Machine-learning estimates, not calculations

* monoclinic HfO2 (P21/c), Li occupying one Hf site directly beside the Ti_Hf substitutional defect: ML-predicted HSE06 binding energy (positive if they attract) (between neutral defects) 0.33 eV
* 4H-SiC, nearest-neighbor pair of Ga substituting for Si and a Bi atom occupying a Si site: ML-estimated HSE06 binding energy (positive if they attract) (Bi_Si(-1) + Ga_Si(-1) → Bi_Si–Ga_Si(-2)) -0.34 eV
* HfSiO4 (I41/amd), 1NN complex of Ti at a site normally held by Hf with Sc at a site normally held by Si: ML-estimated HSE06 complex binding energy, Sc_Si(0) + Ti_Hf(0) → Sc_Si–Ti_Hf(0) 0.53 eV
* silicon, interstitial sodium beside antimony replacing a silicon atom: ML-predicted HSE06 fixed-charge binding energy (q = +2) -0.39 eV
* zinc-blende ZnTe, Y on the Zn site next to a Zr atom occupying a Zn site: surrogate HSE06 pair binding energy for a Fermi level at mid-gap -0.16 eV
* In0.5Ga0.5As, with In and Ga in alternate (001) planes (the real alloy is mostly random), nearest-neighbour pair of Y on the In sublattice and the Zr-on-In substitution: surrogate HSE06 neutral binding energy 0 eV
* beta-Si3N4 (P63/m), nearest-neighbor pair of In substituting for Si and a Br_N substitution: estimated HSE06 binding energy with pair and constituents neutral 3.78 eV
* monoclinic ZrO2, Mg_Zr-V_Zr complex: ML-HSE06 binding energy (positive if they attract) (Mg_Zr(-2) + v_Zr(-4) → Mg_Zr–v_Zr(-6)) -1.08 eV
* zinc-blende SiGe (F-43m), 1NN complex of substitutional Au on the Si site with C on the Ge sublattice, an ordered alloy: ML-estimated HSE06 binding energy (positive if they attract) (Au_Si(0) + C_Ge(0) → Au_Si–C_Ge(0)) 0.37 eV
* beta-Ga2O3 (C2/m), iron on the gallium site paired with molybdenum on the gallium site: ML-predicted HSE06 binding energy associated with Fe_Ga(0) + Mo_Ga(+3) → Fe_Ga–Mo_Ga(+3) -0.03 eV
* alpha-quartz SiO2 (P3221), P on O's site next to interstitial Na: surrogate HSE06 binding energy (positive if they attract) (P_O(+2) + Na_i(+1) → P_O–Na_i(+3)) -0.99 eV
* InGaZnO4 (P2/m), Si_Zn-V_O complex, an ordered alloy: ML-predicted HSE06 binding energy in the neutral charge state -0.49 eV
* HfZrO4 (Pc), nearest-neighbour configuration of K at a site normally held by Zr and the Ta-on-Zr substitution, an ordered alloy: estimated HSE06 binding energy of the neutral pair 4.05 eV
* zinc-blende GaAs (F-43m), nearest-neighbour pair of one Cl atom in place of a host As atom and one H atom in an interstitial position: surrogate HSE06 charge-neutral pair binding energy 1.79 eV
* zinc-blende ZnS, Mg on Zn's site next to Sn on Zn's site: ML-predicted HSE06 binding energy (positive if they attract) (Fermi level at the conduction band's bottom) 0.11 eV
* diamond, oxygen interstitial beside substitutional gold on the carbon sublattice: estimated HSE06 binding energy evaluated at the conduction band's bottom -0.26 eV
* 2H-WSe2 (P63/mmc), substitutional Nb on the W site and a single Mg atom replacing W on neighbouring sites: ML-HSE06 complex binding energy for total charge -1 0.26 eV
* Si2N2O (Cmc21), 1NN complex of the Na_i defect with substitutional C on the O site: surrogate HSE06 binding energy with pair and constituents neutral 4.16 eV
* α-Al2O3, complex of Nb in place of one Al atom and a N_i interstitial: ML-predicted HSE06 neutral-state association energy 3.05 eV
* zinc-blende InP, Cl on P's site next to interstitial Cr: ML-predicted HSE06 Fermi-level-dependent binding energy at the valence band's top -0.97 eV
* wurtzite ZnO, Cl on O's site next to interstitial Fe: ML-predicted HSE06 binding energy, neutral complex from neutral partners -0.14 eV
* AlN, defect pair of interstitial chromium and interstitial vanadium: estimated hybrid DFT (HSE06) pair binding energy (Cr_i[0] + vanadium_i[+] ⇌ (Cr_i-vanadium_i)[+], isolated defects minus complex) 1.32 eV
* cubic Y2O3 (Ia-3), 1NN complex of Sc at a site normally held by Y with an extra F atom between lattice sites: ML-predicted HSE06 energy lowering upon pairing, Sc_Y(0) + F_i(0) → Sc_Y–F_i(0) 0.19 eV
* wurtzite GaN, interstitial H paired with a single Fe interstitial at nearest-neighbour distance: surrogate HSE06 energy gain upon Fe_i(+1) + H_i(+1) → Fe_i–H_i(+2) -0.12 eV